Output of a DFT surrogate for possibly hypothetical materials (not calculations):

| Formula | Space group | System | Method | Remark | Result |
|---|---|---|---|---|---|
| K2NbMo7S16 | #1 | native K interstitial | ML-HSE06 hybrid DFT | further charges may be stable | donor level (+/0) above Ev 1.28 eV |
| Al3Fe16Ni2Pd9 | #194 | (10-10) surface | ML-r2SCAN meta-GGA | - | surface energy per unit area 1.83 J m-2 |
| Cd6H12MgO14P2 | #2 | - | ML-r²SCAN+rVV10 | - | B0 61 GPa |
| TaIr on Ge(001) | - | - | ML-r²SCAN with HSE06 band edges | this method failed a lab check | Schottky barrier Φn 0.53 eV |
| Cs2Mo3O9(TeO3) | P63 | - | ML-HSE06 hybrid DFT | - | high-frequency dielectric constant 3.89 |
| silver containing dissolved barium at 600 kelvin | - | - | ML-r2SCAN meta-GGA | - | intergranular segregation free energy -1.36 eV |
| Mg2MnInCu2Te2 | #122 | Mn vacancy, optimal growth conditions for forming the defect | ML-r²SCAN+rVV10 with HSE06 band edges | further charges may be stable | midgap formation energy 0.25 eV |
| ordered In0.5Ga0.5Sb | #115 | Pd substitutional on In | an ML model of the study of a defect (r²SCAN+rVV10, against HSE06's band edges) | further charges may be stable | E_form (mid-gap Fermi level, growth conditions favoring the defect) 1.90 eV |